Please note that all values here are machine-learned estimates of the indicated method's results, not actual calculations or measurements. Some random noise has been added.

The surrogate r2SCAN+rVV10 relaxed film-substrate work of separation for the TiAl(101)-on-Al-terminated 211 MAX-type Ti2AlN(0001) interface carrying Si at a dose of 6.5e14 cm^-2 (remark: this method has passed no lab check, and failed one on pairs that react) is 2.3 J/m².
For reference, the surrogate DFT-r2SCAN relaxed separation energy per unit area for Ni(111) deposited over an amount of B equivalent to 0.43 ML on Al2O3(11-20) (corundum type) (remark: not checked against measurements) is 1.4 J/m².
When the In(101)/MnP-type NiSi(011) junction incorporating 3.0e14 Cl atoms per square centimetre (remark: this method has passed no lab check, and failed one on pairs that react) is treated with surrogate r2SCAN+rVV10, the interfacial work of separation is 1.2 J/m².
Note on the Cu(001)/TaN-terminated ε-Fe2N-type Ta2N(-12-11) interface with Mn at 3.9 atoms per nm² (remark: this method has passed no lab check, and failed one on pairs that react): separation energy per unit area (after relaxation, impurity kept on the side that minimizes the energy) with surrogate r2SCAN+rVV10 is 3.4 J/m².
For an interface holding H at 11.0 atoms per nm² between Sb(0001) and FeB-type TiSi(210) (remark: not checked against measurements), surrogate DFT-r2SCAN gives the relaxed separation work as about 0.38 J/m².
Note on Ti(0001)/Ga-terminated 211 MAX-type Ti2GaC(0001) with 1.8 Mn atoms per square nanometre between film and substrate (remark: not checked against measurements): work of separation (relaxed, with the impurity staying on whichever surface gives the lower energy) with surrogate DFT-r2SCAN is about 3.8 J/m².
For a film of NiAl(110) on Y-terminated aluminium diboride-type YB2(11-21) with 0.71 ML of F at the interface (remark: not checked against measurements), we find the surrogate DFT-r2SCAN relaxed separation energy per unit area to be 0.4 J/m².
The relaxed adhesion energy (work per area to split the interface, minimized over which surface keeps the impurity) for Cr(110) deposited over 2.9e14 atoms/cm² of C on FeB-type TiB(101) (remark: this method has passed no lab check, and failed one on pairs that react), according to surrogate r2SCAN+rVV10, is 3.61 J/m².
Note that the surrogate DFT-r2SCAN film-substrate work of separation (including relaxation, with the impurity remaining on the surface where it is more stable) for the Mo(110)-on-rhombohedral perovskite-type LaAlO3(10-10) interface carrying B at a dose of 1.1e15 cm^-2 (remark: not checked against measurements) is about 1.3 J/m².
For the Cd(0001)/B-terminated aluminium diboride-type AlB2(0001) interface after the addition of Cl impurities at 1.8e14 cm⁻² (remark: this method has passed no lab check, and failed one on pairs that react), surrogate r2SCAN+rVV10 gives the film-substrate work of separation (including relaxation, with the impurity remaining on the surface where it is more stable) as about 1.0 J/m².
